Estimates, from a fitted model

For each compound: ML-estimated shear modulus [gigapascals]; ML-estimated melting point [K]; ML-estimated Vickers hardness [GPa]; ML-estimated Debye temperature [K]
Mo5P0.31Dy2.69: 50, 1870, 5.7, 274
Sn0.98Pb0.02: 18.7, 480, 0.76, 195
Fe0.8Co3.2: 76, 1688, 1.8, 433
LuCo10Mo2: 89, 1572, 6.4, 423
Mn2ZnC: 76, 1367, 5.4, 459
NaSi2: 20.3, 954, 3.3, 402
Ta3TiB7: 237, 3318, 30, 708
K8PtTe3I4O26: 20.4, 951, 2.8, 266
Be3Ge2: 74, 1274, 9, 582
CaTiH4O5: 32.2, 883, 3.7, 491
GeC (F-43m): 168, 2099, 26, 754
Zr2SbN2 (I4/mmm): 55, 1911, 6.9, 336
YbGa6: 27.5, 779, 3.2, 250
AlBW2: 135, 2247, 12, 409
Lu3TlC: 75, 2015, 5.5, 286
Zr0.95Ca0.05: 34.0, 1785, 1.8, 273
Mg0.93Mn0.07O2H2 (P-3m1): 36.3, 978, 3.4, 565
CsIn3Au10: 22.6, 1019, 2.2, 145
Ti3PbC: 71, 1964, 5.8, 341
HoCrGa4: 59, 1334, 4.1, 327
MgLiF3: 52, 1185, 2.9, 634
Nd2Ge2O7: 56, 1739, 7.8, 435
Ba4Ce3WO13: 50, 2116, 6.8, 346
Sr3Ge6Br2O12: 33.6, 1403, 4.6, 342